Estimated by a model fitted to DFT

Formula, Space group, Case, Method, Remark, Result
bixbyite In2O3, Ia-3, Al on In's site next to Be on In's site, surrogate HSE06, -, binding energy for Al_In(+1) + Be_In(+1) → Al_In–Be_In(+2) 0.36 eV
4H-SiC, P63mc, interstitial Ni with the Pt_C substitutional defect as its nearest neighbour, surrogate HSE06, -, binding energy associated with Pt_C(+1) + Ni_i(+1) → Pt_C–Ni_i(+2) 0.85 eV
wurtzite AlN, -, B substituting for Al adjacent to the O interstitial, ML-predicted HSE06, -, "complex binding energy, B_Al(+1) + O_i(+1) → B_Al–O_i(+2) 1.07 eV"
monoclinic HfO2, -, Li on Hf's site next to interstitial F, ML-predicted HSE06, shallow levels aren't counted, -2/-4 level relative to the VBM 2.53 eV
rutile SnO2, P42/mnm, nearest-neighbor pair of Si in place of one O atom and Ga at a Sn site, ML-estimated HSE06, shallow levels aren't counted, thermodynamic charge transition level (+5/+3) from the valence band 1.47 eV
hexagonal La2O3, P-3m1, C_O-Ca_La complex, surrogate HSE06, shallow levels aren't counted, "-1/-2 level, VBM-referenced 3.4 eV"
tetragonal ZrO2, -, interstitial Pd in the 0 charge state, ML-estimated r2SCAN, -, migration barrier 1.35 eV
diamond, -, nearest-neighbor pair of interstitial fluorine and aluminum substituting for carbon, ML-HSE06, -, binding energy in the neutral charge state 3.03 eV
zircon-type ZrSiO4, -, vacant silicon site beside a Na_Si substitution, ML-estimated HSE06, -, association energy for Na_Si(0) + v_Si(0) → Na_Si–v_Si(0) 2.39 eV
β-Ga2O3, -, F on O's site next to Ga on O's site, surrogate HSE06, shallow levels aren't counted, position of the +4/+2 level above the VBM 2.18 eV
bixbyite Sc2O3, -, La_Sc substitution next to substitutional zirconium on the scandium sublattice, ML-estimated HSE06, shallow levels aren't counted, ε(+1/-1) referenced to the valence band edge 5.11 eV
alpha-Al2O3, R-3c, Na on Al's site next to interstitial Ni, surrogate HSE06, shallow levels aren't counted, thermodynamic charge transition level (-1/-2) from the valence band 5.32 eV
zinc-blende GaAs, F-43m, Al_Ga-P_Ga complex, ML-estimated HSE06, shallow levels aren't counted, ε(+1/0) referenced to the valence band edge 0.82 eV
hexagonal GaN, -, F on N's site next to interstitial N, estimated HSE06, shallow levels aren't counted, charge transition level (+2/+1) below the conduction band minimum 2.88 eV
β-Si3N4, -, Si at a N site paired with a Sn atom occupying a Si site, ML-estimated HSE06, -, binding energy with pair and constituents neutral 1.7 eV
diamond cubic Si, Fd-3m, Mn_i defect in the first coordination shell of one Sn atom in place of a host Si atom, surrogate HSE06, shallow levels aren't counted, transition level above valence band (+1/0) 1.03 eV
α-quartz SiO2, P3221, one P atom in place of a host O atom directly beside one Cu atom in an interstitial position, ML-HSE06, -, energy gain upon P_O(+2) + Cu_i(+2) → P_O–Cu_i(+4) -1.53 eV
YOF, -, "Zr_Y + V_Y complex [-2], rhombohedral", estimated r2SCAN, -, diffusion barrier 3.3 eV
HfZrO4, Pc, "La_Hf-Sc_Zr complex, an ordered alloy", ML-estimated HSE06, -, fixed-charge binding energy for La_Hf(+1) + Sc_Zr(+1) → La_Hf–Sc_Zr(+2) 0.99 eV
zinc-blende InP, -, complex of a Li_In substitution and substitutional Si on the In sublattice, ML-predicted HSE06, shallow levels aren't counted, 0/-1 ionization level above the VBM 0.18 eV
AlAs, F-43m, "Ga atom at an interstitial site carrying total charge -1, zinc-blende", ML-estimated r2SCAN, -, diffusion barrier 1.12 eV
zinc-blende GaSb, -, interstitial Si atoms carrying total charge +2, ML-r2SCAN, -, migration barrier 0.95 eV
zinc-blende GaP, -, Cl on P's site next to In on Ga's site, ML-HSE06, -, "binding energy, neutral complex from neutral partners 0.43 eV"
bulk 2H-WS2, -, Ge on W's site next to Zn on W's site, ML-HSE06, shallow levels aren't counted, E(-2/-3) − E_VBM 1.29 eV
InGaZnO4, P2/m, "O on the In sublattice and the Ga-on-O substitution side by side, an ordered alloy", estimated HSE06, shallow levels aren't counted, transition level above valence band (+2/+1) 2.15 eV
bulk hexagonal BN, -, Zr on B's site next to Zr on B's site, ML-predicted HSE06, shallow levels aren't counted, transition level above valence band (+1/0) 3.08 eV
ZnTe, -, "As(Te) diffusing via V(Te) in the -1 charge state, zinc-blende", surrogate r2SCAN, -, migration enthalpy 2.01 eV
rutile GeO2, -, Cr atom at an interstitial site beside substitutional N on the O sublattice, ML-HSE06, -, binding energy of the 0 complex 1.09 eV
ZnSe, -, "Si_Zn + V_Zn complex, q = 0, zinc-blende", ML-HSE06, -, energy barrier for diffusion (excluding formation) 2 eV
wurtzite ZnO, -, complex of a S atom occupying an O site and Y at a Zn site, ML-predicted HSE06, -, neutral complex dissociation energy -0.18 eV
cubic Y2O3, -, Mg_Y substitution next to an O_i interstitial, ML-HSE06, -, binding energy (positive if they attract) (Fermi level at the conduction band's bottom) -0.43 eV
2H-MoS2, P63/mmc, Ca atom occupying a Mo site next to N substituting for S, ML-predicted HSE06, -, binding energy at E_F = the valence band's top 0.9 eV